Formula & Symmetry & Theory & Predicted minimum direct band gap [eV] \\
\hline
tetragonal BaZn₄O₅ & P4/m, No. 83 & ML-DFT-r2SCAN & 1.82 \\